| crystal | method | free energy of segregation to grain boundaries [eV] |
|---|---|---|
| Pd impurity in W at T = 900 K | ML-r2SCAN meta-GGA | -1.46 |
| O in Co at 400 K | ML-r2SCAN meta-GGA | -1.06 |
| Hg impurity in Ag at T = 700 K | ML-r2SCAN meta-GGA | -0.13 |
| Br impurity in Rh at T = 900 K | ML-r2SCAN meta-GGA | -1.35 |